A fitted model's guesses (not first-principles results)

[ML-r2SCAN+rVV10 with HSE06 band edges] cubic LaH2(110) contact on orthorhombic Ca2Sn(001) (remark: this method failed a lab check): Schottky barrier height for electrons = 0.3 eV
[ML-r²SCAN] Ag3Sn6As(110) in No. 11: WF = 4.3 eV
[ML-r2SCAN with HSE06 band edges] diamond(111)/PdCu interface (remark: this method failed a lab check): Schottky barrier height for electrons = 4.1 eV
[an ML model of the study of a defect (r2SCAN+rVV10, against HSE06's band edges)] NdBi3Te6 in No. 166, substitutional carbon impurity at the tellurium site (CTe) (remark: further charges may be stable): defect formation energy at mid-gap under the most favorable growth conditions = 4.2 eV
[an ML model of the study of adsorption in HSE06+D4 (starting from r2SCAN's structures)] Np2TiTe4(20-1) in No. 12: HSE06-D4 E_ad of H = 0.3 eV
[ML-r2SCAN+rVV10] amorphous Si57Sn10S33 (remark: a learned potential made the glass): tensile modulus = 55 GPa
[ML-r2SCAN+U] CsMo6O17 in No. 164: ΔE_f = -2.0 eV/atom
[ML-r2SCAN+U] BaPb2Co3Ge3O12 in No. 173, neutral oxygen monovacancy (VO), oxygen-rich environment: formation energy E_f = 3.3 eV
[ML-r2SCAN+rVV10] trigonal TiSe2(0001)/cubic BaO(100) (remark: this method failed a lab check): W_sep = 0.5 J/m²
[ML-r²SCAN] CoRhCuIr in No. 216, neutral copper monovacancy (VCu), copper-rich environment: formation energy E_f = 1.4 eV
[ML-r2SCAN+D4] NiInHfS3 in P-1: shear modulus = 22 GPa
[ML-r²SCAN] a-Hf29Mg15O13H43 (at.%, 2.336 g/cm3) (remark: a learned potential made the glass): static dielectric constant = 16